Output of a DFT surrogate for possibly hypothetical materials.

[ML-HSE06 + SOC] GaN/Zn0.875Cd0.125O heterostructure, strained to GaN (10−10) (remark: this method failed a lab check): barrier height for holes going from GaN to Cd0.125Zn0.875O = -0.13 eV
[ML-HSE06 + SOC] Al0.3125In0.6875As/AlSb heterostructure, strained to In0.125Al0.875Sb (001) (remark: this method failed a lab check): barrier height for holes going from In0.6875Al0.3125As to AlSb = -0.13 eV
[ML-HSE06 + SOC] AlN/In0.1875Al0.125Ga0.6875N on GaN(0001) (remark: this method failed a lab check): barrier height for holes going from AlN to In0.1875Al0.125Ga0.6875N = -0.66 eV
[ML-HSE06 + SOC] Ge/Si0.15625Ge0.84375 on In0.5Ga0.5P(001) (remark: this method failed a lab check): barrier height for holes going from Ge to Si0.15625Ge0.84375 = 0.12 eV
[ML-HSE06 + SOC] Ge0.625Si0.375/MgS heterostructure, strained to Ge (001) (remark: this method failed a lab check): barrier height for holes going from Si0.375Ge0.625 to MgS = 2.45 eV
[ML-HSE06 + SOC] AlAs/Ga0.3125In0.6875P heterostructure, strained to In0.048Ga0.952As (001) (remark: this method failed a lab check): barrier height for holes going from AlAs to In0.6875Ga0.3125P = -0.13 eV
[ML-HSE06 + SOC] GaAs/Al0.875Ga0.125P0.5625Sb0.4375 heterostructure, strained to GaAs (110) (remark: this method failed a lab check): barrier height for holes going from GaAs to Al0.875Ga0.125P0.5625Sb0.4375 = -0.02 eV
[ML-HSE06 + SOC] Si/Si0.28125Ge0.59375Sn0.125 heterostructure, strained to Ge (110) (remark: this method failed a lab check): barrier height for holes going from Si to Si0.28125Ge0.59375Sn0.125 = -0.58 eV